Estimates for ideal, clean interfaces

Compound & Functional & Remark & Ideal work of separation [J m⁻²] \\
\hline
WSi$_2$ (110) with a Cu$_3$Ge (100) overlayer & ML-estimated r2SCAN+rVV10 & - & 3.08 \\
Rb$_2$Se (110) with a SrHg (110) overlayer & ML-estimated r2SCAN+rVV10 & this method failed a lab check: work of separation & 0.74 \\